Pt$_{2}$BaO$_{5}$ (P4$_{2}$/mnm, No. 136) was studied in ML-DFT-r2SCAN, where its shear modulus equals 44 GPa.

ScLuSbAs (P$\bar{1}$, No. 2) was studied in ML-r²SCAN+rVV10, where its predicted VBM–CBM gap equals 0.0 eV.

Within ML-DFT-r2SCAN, a dilute Ga impurity in Ni is found to have a solution enthalpy referenced to the pure solute element of -1.0 eV.

Zn$_{5}$TeSe$_{4}$ (P3m1, No. 156) was studied in ML-r²SCAN+rVV10, where its average lattice thermal conductivity κ$_{L}$ at 300 K without isotope scattering (Boltzmann transport equation, r2SCAN) equals 11 W/mK.

Au$_{7}$PdCu$_{8}$Co$_{8}$Se$_{24}$ (P31m, No. 157) was studied in ML-r²SCAN+rVV10, where its formation enthalpy equals -0.2 eV atom⁻¹.

A $\mathrm{O_{i}}$ center in GaLi$_{5}$O$_{4}$ (Pbca, No. 61) was studied in ML-r²SCAN with HSE06 band edges (remark: further charges may be stable), where its transition level ε(+/0) measured from the VBM equals 0.9 eV.

Within ML-DFT-r2SCAN, V$_{2}$AgF$_{11}$ (I4/mcm, No. 140) (remark: without LO-TO splitting) is found to have a highest-frequency Γ mode without LO–TO splitting of 783 cm-1.

Within ML-DFT-r2SCAN, a (001) slab of AlInHf$_{2}$ (P4/mmm, No. 123) is found to have a vacuum work function of 4.2 eV.

ZrAlO$_{3}$ (P$\bar{3}$1m, No. 162) was studied in ML-DFT-r2SCAN, where its formation enthalpy equals -3.2 eV atom⁻¹.

VNbO$_{4}$F$_{2}$ (P3$_{2}$21, No. 154) was studied in ML-r²SCAN+rVV10, where its electron band mass equals 1.4 m_e.

Within ML-DFT-r2SCAN, Os$_{3}$Ga in contact with a-HfO$_{2}$ (remark: a learned potential made the glass) is found to have an unrelaxed interfacial separation energy per unit area of 1.5 J m-2.

Within ML-DFT-r2SCAN, Li2ZrSnS4 (P2/c) is found to have a K$_{0}$ of 49 GPa.

Within ML-r²SCAN with HSE06's shift, amorphous Ni57Al43 oxide (remark: a learned potential made the glass; this method failed a lab check) is found to have a predicted optical band gap E$_{g}$ from the Tauc plot of 4.2 eV.

Within ML-DFT-r2SCAN, a (10$\bar{1}$0) slab of RhAgMg$_{3}$Cl$_{10}$ (P$\bar{3}$1c, No. 163) is found to have an ionization energy of 6.7 eV.

Within ML-DFT-r2SCAN, a (101) slab of Al$_{4}$Ga$_{4}$Mn$_{4}$Zr (I4/mmm, No. 139) is found to have an E$_{surf}$ of 1.5 J m-2.

Within ML-DFT-r2SCAN, a (0001) slab of Au$_{4}$Cu$_{3}$Ga$_{3}$Zn$_{2}$Ca (P$\bar{6}$m2, No. 187) is found to have an E$_{surf}$ of 0.9 J m-2.

Within ML-r²SCAN+U, MoNaGeO$_{5}$ (P$\bar{4}$, No. 81) is found to have a m$_{h}$ of 5 m_e.

Within an ML model of a dielectric-dependent hybrid with spin–orbit coupling, β-Al0.5In0.25Ga1.25O3/β-Al1.5Ga0.5O3 on β-AlGaO3(001) (remark: this method failed a lab check) is found to have a band offset CBM(β-Al$_{1.5}$Ga$_{0.5}$O$_{3}$) − CBM(β-Al$_{0.5}$In$_{0.25}$Ga$_{1.25}$O$_{3}$) of 1.2 eV.

Ag$_{2}$Zn$_{2}$Al$_{3}$RbGe$_{3}$O$_{13}$ (P1, No. 1) was studied in ML-DFT-r2SCAN, where its formation enthalpy equals -2.0 eV atom⁻¹.

Within ML-DFT-r2SCAN, MnNb on amorphous ZrO2 with 7 O/nm² between them (remark: a learned potential made the glass) is found to have an unrelaxed interfacial separation energy per unit area of 3.1 J m-2.

A (012) slab of Be$_{2}$Zn$_{2}$MgTe$_{5}$ (Pc, No. 7) was studied in ML-DFT-r2SCAN, where its E$_{surf}$ equals 0.3 J m-2.

Within ML-r²SCAN+rVV10, amorphous Zn81Ni12Ti7 oxide (remark: a learned potential made the glass) is found to have a modulus of elasticity of 91 GPa.

the interface between Pb (001) and YOF (0001) was studied in ML-r²SCAN+rVV10 (remark: this method failed a lab check), where its W$_{sep}$ equals 0.3 J m-2.

Within ML-r²SCAN with hybrid band edges, a-Al$_{0.9}$Nd$_{0.1}$O$_{1.09}$N$_{0.27}$/monolayer MoS$_{2}$ (remark: a learned potential made the glass; this method failed a lab check; 4f levels left out) is found to have a conduction band offset (Al$_{0.9}$Nd$_{0.1}$O$_{1.09}$N$_{0.27}$ relative to MoS$_{2}$) of 2.4 eV.

F on O's site in NaBaP3O9 (P212121) (in the growth that favours it most) was studied in ML-r²SCAN with HSE06 band edges (remark: further charges may be stable), where its midgap formation energy equals 0.9 eV.

Au$_{3}$Pd$_{2}$Co$_{5}$ (Cm, No. 8) was studied in ML-DFT-r2SCAN, where its plasma frequency ω$_{p}$ equals 5.2 eV.

Within ML-DFT-r2SCAN, a (20$\bar{1}$) slab of NbCuO$_{3}$ (C2/m, No. 12) is found to have an ionization energy of 5.7 eV.

A (114) slab of FeSc$_{9}$BaO$_{15}$ (P$\bar{4}$m2, No. 115) was studied in ML-DFT-r2SCAN, where its ionization energy equals 2.8 eV.

Within ML-DFT-r2SCAN, amorphous 47.7SnO$_{2}$–36HfO$_{2}$–16.3Ga$_{2}$O$_{3}$ (mol%) (remark: a learned potential made the glass) is found to have a static dielectric constant of 15.

Within ML-r²SCAN+rVV10, a dilute Ag impurity in P (Cmce, No. 64) is found to have a solution enthalpy referenced to the pure solute element of 1.3 eV.

the β-Ga$_{0.75}$Al$_{1.25}$O$_{3}$/β-Al$_{0.5}$In$_{0.25}$Ga$_{1.25}$O$_{3}$ heterojunction on a (010) β-Al$_{0.25}$In$_{0.25}$Ga$_{1.5}$O$_{3}$ substrate was studied in an ML model of a dielectric-dependent hybrid with spin–orbit coupling (remark: this method failed a lab check), where its band offset CBM(β-Al$_{0.5}$In$_{0.25}$Ga$_{1.25}$O$_{3}$) − CBM(β-Al$_{1.25}$Ga$_{0.75}$O$_{3}$) equals -1.0 eV.

the InGaO$_{3}$ (10$\bar{1}$2)/WS$_{2}$ (0001) heterointerface was studied in ML-r²SCAN+rVV10 with HSE06 band edges, where its band offset VBM(InGaO$_{3}$) − VBM(WS$_{2}$) equals -3.1 eV.